# Learned estimates of DFT results (not simulated directly)

We ran ML-DFT-r2SCAN on 87.6BaO·12.4Bi2O3 glass (remark: a learned potential made the glass) and found that its static dielectric constant is 17.

When Si0.75Ba0.22B0.03O0.976N0.526 glass is calculated with ML-DFT-r2SCAN (remark: a learned potential made the glass), the static dielectric constant is 8.

We ran ML-DFT-r2SCAN on Al0.55Zr0.29Ca0.13Y0.03O0.84N0.493 glass (remark: a learned potential made the glass) and found that its static dielectric constant is 15.

We ran ML-DFT-r2SCAN on amorphous Zr76N24 at 3.190 g/cm³ (remark: a learned potential made the glass) and found that its static dielectric constant is 18.

We ran ML-DFT-r2SCAN on 53ZnO·33TiO2·14WO3 glass (remark: a learned potential made the glass) and found that its static dielectric constant is 19.

When Ge34As26Se40 glass is calculated with ML-DFT-r2SCAN (remark: a learned potential made the glass), the static dielectric constant is 15.

When amorphous Si33Ge22Te45 is calculated with ML-DFT-r2SCAN (remark: a learned potential made the glass), the static dielectric constant is 16.

We ran ML-DFT-r2SCAN on Si0.54Ca0.29La0.17O1.264N0.241 glass (remark: a learned potential made the glass) and found that its static dielectric constant is 11.

When Mg0.68Zr0.32O1.223N0.064 glass is calculated with ML-DFT-r2SCAN (remark: a learned potential made the glass), the static dielectric constant is 16.

When Zr0.45Al0.39Si0.16O1.203N0.401 glass is calculated with ML-DFT-r2SCAN (remark: a learned potential made the glass), the static dielectric constant is 16.

We ran ML-DFT-r2SCAN on Si0.94Al0.06O0.571N0.932 glass (remark: a learned potential made the glass) and found that its static dielectric constant is 7.1.

When 63.6La2O3·30.5TiO2·5.9Al2O3 glass is calculated with ML-DFT-r2SCAN (remark: a learned potential made the glass), the static dielectric constant is 24.

When 21.2Al2O3·35.2GeO2·33.9ZnO·9.7MgO glass is calculated with ML-DFT-r2SCAN (remark: a learned potential made the glass), the static dielectric constant is 10.

When amorphous Nb86W14 oxide is calculated with ML-DFT-r2SCAN (remark: a learned potential made the glass), the static dielectric constant is 21.

When 57.7Al2O3·22.8CaO·14.6HfO2·4.9Y2O3 glass is calculated with ML-DFT-r2SCAN (remark: a learned potential made the glass), the static dielectric constant is 11.

We ran ML-DFT-r2SCAN on amorphous Si67H24O9 at 2.176 g/cm³ (remark: a learned potential made the glass) and found that its static dielectric constant is 12.

When 76.2SiO2·10.5La2O3·13.3TiO2 glass is calculated with ML-DFT-r2SCAN (remark: a learned potential made the glass), the static dielectric constant is 8.

We ran ML-DFT-r2SCAN on Ge32Se19S49 glass (remark: a learned potential made the glass) and found that its static dielectric constant is 6.5.

We ran ML-DFT-r2SCAN on 46Ta2O5·38.7HfO2·15.3La2O3 glass (remark: a learned potential made the glass) and found that its static dielectric constant is 20.

We ran ML-DFT-r2SCAN on amorphous B58Al21Sn21 oxide (remark: a learned potential made the glass) and found that its static dielectric constant is 6.7.

We ran ML-DFT-r2SCAN on 65.5SiO2·13B2O3·21.5CaO glass (remark: a learned potential made the glass) and found that its static dielectric constant is 5.5.

When 47SiO2·39SrO·14MgO glass is calculated with ML-DFT-r2SCAN (remark: a learned potential made the glass), the static dielectric constant is 9.

When Ge54Sb19Te27 glass is calculated with ML-DFT-r2SCAN (remark: a learned potential made the glass), the static dielectric constant is 31.

We ran ML-DFT-r2SCAN on 56.4SiO2·15.3Al2O3·20.9GeO2·7.4Ta2O5 glass (remark: a learned potential made the glass) and found that its static dielectric constant is 5.8.

We ran ML-DFT-r2SCAN on Ge35As39Se26 glass (remark: a learned potential made the glass) and found that its static dielectric constant is 18.

When amorphous Sb79Fe21 oxide is calculated with ML-DFT-r2SCAN (remark: a learned potential made the glass), the static dielectric constant is 15.

We ran ML-DFT-r2SCAN on 55.3HfO2·27.1SiO2·11.2Ta2O5·6.5Bi2O3 glass (remark: a learned potential made the glass) and found that its static dielectric constant is 15.

We ran ML-DFT-r2SCAN on amorphous Ba41Hf34Ta25 oxide (remark: a learned potential made the glass) and found that its static dielectric constant is 15.

We ran ML-DFT-r2SCAN on amorphous Si56Zn38Ga6 oxide (remark: a learned potential made the glass) and found that its static dielectric constant is 6.7.

We ran ML-DFT-r2SCAN on amorphous As64Ge10Se26 (remark: a learned potential made the glass) and found that its static dielectric constant is 13.

We ran ML-DFT-r2SCAN on W28Sn13P11Se48 glass (remark: a learned potential made the glass) and found that its static dielectric constant is 19.

We ran ML-DFT-r2SCAN on Si0.8Zr0.13B0.07O1.793N0.114 glass (remark: a learned potential made the glass) and found that its static dielectric constant is 5.0.